Machine-learning estimates, not calculations

I4_1/amd WB (001) with a Fm-3m ThN (110) overlayer
functional: surrogate r2SCAN+rVV10
work per unit area to separate the interface into two free surfaces: 2.6 J/m^2

ZnF2 (100) with a Bi (0001) overlayer
functional: surrogate r2SCAN+rVV10
remark: this method has passed no lab check, and failed one on pairs that react
reversible work per unit area to separate the interface into two free surfaces: 0.28 J/m^2

Fm-3m Pt (110) with a Pm-3m Ti3AlN (111) overlayer
functional: surrogate r2SCAN+rVV10
work per unit area to separate the interface into two free surfaces: 5.78 J/m^2

Fm-3m Au(100) on P-6m2 WC(11-20)
functional: surrogate r2SCAN+rVV10
work per unit area to separate the interface into two free surfaces: 3.28 J/m^2

Pm-3n V3Sb (110) with a Pm-3m RuAl (110) overlayer
functional: surrogate r2SCAN+rVV10
work per unit area to separate the interface into two free surfaces: 4.79 J/m^2

P63/mmc PtSb(10-11) on P4/mmm CoPt(100)
functional: surrogate r2SCAN+rVV10
work per unit area to separate the interface into two free surfaces: 2.92 J/m^2

Fm-3m Al (110) with a Pm-3m TaIr3 (100) overlayer
functional: surrogate r2SCAN+rVV10
work per unit area to separate the interface into two free surfaces: 5.68 J/m^2

P3_121 Se (10-10) with a Fm-3m Ni (100) overlayer
functional: surrogate r2SCAN+rVV10
remark: this method failed a lab check: work of separation
work per unit area to separate the interface into two free surfaces: 3.26 J/m^2

I4/mcm SrS2 (112) with a Pnma ThS2 (100) overlayer
functional: surrogate r2SCAN+rVV10
work per unit area to separate the interface into two free surfaces: 0.51 J/m^2

TaSi2 (10−11) with a Pb (111) overlayer
functional: surrogate r2SCAN+rVV10
remark: this method has passed no lab check, and failed one on pairs that react
reversible work per unit area to separate the interface into two free surfaces: 1.48 J/m^2

LiTaO3 (10−10) with an AgMg (110) overlayer
functional: surrogate r2SCAN+rVV10
remark: this method failed a lab check: a work of adhesion's change between two substrates
reversible work per unit area to separate the interface into two free surfaces: 0.94 J/m^2

Pm-3m TiRu(110) on P-3m1 CaI2(0001)
functional: surrogate r2SCAN+rVV10
remark: this method failed a lab check: work of separation
work per unit area to separate the interface into two free surfaces: 0.31 J/m^2